Estimates, from a fitted model

# ML-estimated Poisson's ratio σ; ML-estimated thermal conductivity κ [W/(m K)]
ErNdC: 0.28 8.7
LaNi10.8Si2.2: 0.30 15.1
Ti0.97Ga0.03: 0.32 17.2
Ti0.97Sn0.03O1.97: 0.30 5.7
PbPdIn4Se8: 0.29 0.91
La2AlS9: 0.29 1.34
Fe0.95Ni0.05: 0.30 61
Ni4Sn3.13Sb8.87: 0.28 19.7
Co0.012Fe3.02IrP1.92Pt0.048: 0.30 3.07
AuCuCr: 0.33 25.5
Ti3Si0.1Ge0.9C2: 0.20 35.1
TaSi0.5Ga1.5 (P6_222): 0.26 13.9
Ce4DyGaO9: 0.31 2.14
Ta0.95Zr0.05C0.99: 0.23 44.5
CoY: 0.31 13.9
Ta5LaO14: 0.40 2.41
Pr2Zr: 0.30 8.7
Hf0.3Zr1.7SnC: 0.25 25.4
Sr(HO)2: 0.24 8.1
Sr0.92Mn4Sb5.28Sn6.72: 0.27 4.63
Au3Ti2: 0.34 16.9
BaNd2Al2S7: 0.27 0.85
LaHo2TaO7: 0.26 1.06